Surrogate-model predictions for possibly hypothetical materials (not simulated directly):

[ML-r²SCAN] RuTi9V2 (No. 123): cohesive energy = 5.00 eV/atom
[ML-r²SCAN] SrBTiN3 (P21), at 300 K: heat capacity weighted anharmonic linewidth percent of frequency = 1.71
[ML-r²SCAN] Al3Ba (No. 194): reflectance (633 nm) = 55.7 %
[ML-r2SCAN+rVV10] TiAl3(001) [I4/mmm]/Ru(10-11) [P6_3/mmc] interface: contact potential = -0.74 eV
[ML-r2SCAN+rVV10] BiRbSeTe (No. 2), at 300 K: frequency below which heat is carried (90%) = 73.5 cm-1
[ML-r2SCAN + spin-orbit coupling] C10H12N2O11S2Pu (P-1): valence spin splitting coefficient α = 0.0000 eV Å
[ML-r²SCAN] InLiS2 (No. 166), at 300 K: median free path (heat carriers) = 8.2 nm
[ML-HSE06] AlCrGaO6 (No. 102): refractive index = 2.59
[ML-r2SCAN with HSE06 band edges] YNi3–4H-SiC(0001) interface (remark: this method failed a lab check): hole barrier = 1.73 eV
[ML-r2SCAN+rVV10 and r2SCAN] AsBaBePSr (No. 36): hole polaron binding = 29 meV
[ML-r²SCAN] Au3La2Sm (No. 65): states at Fermi level = 0.70 per eV per atom
[ML-r²SCAN] Co8MgNi9P (No. 189): cohesive energy = 4.54 eV/atom
[ML-r²SCAN] AuBa2La6Ru (No. 25): estimated band gap with spin-orbit coupling = 0.00 eV
[ML-HSE06] TiLaSO3F3 (R-3): birefringence = 0.074
[ML-r2SCAN+U and HSE06] F6VY (No. 225): strongest infrared line = 515 cm-1
[ML-r²SCAN] Co4Ga4Ge4La10Si (No. 166): net magnetic moment = 0.001 μB/atom
[ML-r²SCAN] IrNdSi (No. 198): interband ε2 (3 eV) = 13.1
[ML-r²SCAN] NTcTi3 (No. 87): interband ε2 (1.5 eV) = 26.8
[ML-r²SCAN] In2LaSn2Zn2 (No. 166): absorption of a small sphere in water (400 to 700 nm) = 9.8 μm²/μm³
[ML-r²SCAN] Be3Fe4Ti (No. 123): Young's modulus = 185 GPa
[ML-HSE06] Ba3O16Rb5Sb3Te (No. 1): estimated band gap with spin-orbit coupling = 4.20 eV
[ML-r2SCAN+rVV10 shifted to the HSE06 gap] H14Li22O4P4 (No. 2): birefringence at 589 nm = 0.147
[ML-r2SCAN+rVV10] C8H6CdCl2S4 (No. 63): estimated gap slope with log volume = 0.84 eV
[ML-r²SCAN] InK2NaP2 (No. 5): elastic constant (C13) = 15 GPa
[ML-r2SCAN+rVV10] C6H6RuN4S2 (No. 14): estimated least direct gap = 2.49 eV
[ML-r²SCAN] FeIr2Zn4 (Pmm2): lowest plasmon = 15.9 eV
[ML-r²SCAN] S2SnTeY4 (No. 10): least unscreened plasma energy over polarisations = 2.85 eV
[ML-r2SCAN+U] FeNiO9Se4 (No. 176): estimated least direct gap = 1.73 eV
[ML-r²SCAN] AgRh4Tb (No. 216): interband ε2 (0.75 eV) = 74
[ML-r²SCAN] Sc6GaP2Se3 (C2/m): interband ε2 (3 eV) = 8.0
[ML-r²SCAN] PaPt3 (No. 59): reflectance (450 nm) = 51.1 %
[ML-r²SCAN] In6LaS8 (No. 225): wavelength (dip in reflectance) = 677 nm